Estimates for ideal, clean interfaces

crystal	functional	remark	interfacial work of separation [J m-2]
NbGe₂ (101̄1) (P6₂22)/PtCoO₂ (0001) (R3̄m) interface	ML-r2SCAN+rVV10	-	5.1
TiSi₂ (001) (Cmcm)/Ti₅Se₄ (110) (I4/m) interface	ML-r2SCAN+rVV10	-	1.8
CaSnO₃ (101̄4) (R3̄)/Li₂AgSb (110) (F4̄3m) interface	ML-r2SCAN+rVV10	-	1
NdMg₂ (111) (Fd3̄m)/InTe (100) (Fm3̄m) interface	ML-r2SCAN+rVV10	-	1.8
P6/mmm YSi2(10-10) on Pnma PtSi(011)	ML-r2SCAN+rVV10	-	1.8
P63/mmc Ti2AlN(0001) on I4/mmm WSi2(110)	ML-r2SCAN+rVV10	-	5.2
NiSi (011) (Pnma)/RbTmS₂ (101̄1) (R3̄m) interface	ML-r2SCAN+rVV10	this method failed a lab check: work of separation	1
Sc(0001) on GeO2(100) (rutile structure)	ML-r2SCAN+rVV10	this method failed a lab check: a work of adhesion's change between two substrates	6.3